Compound	Functional	Remark	Valence band discontinuity ΔE<sub>v</sub> (positive if higher in the first layer) [eV]
Ga<sub>0.4375</sub>In<sub>0.5625</sub>As–In<sub>0.875</sub>Al<sub>0.0625</sub>Ga<sub>0.0625</sub>P heterointerface (substrate: AlAs<sub>0.5625</sub>Sb<sub>0.4375</sub>(001))	ML-HSE06 + spin-orbit coupling	this method failed a lab check	0.44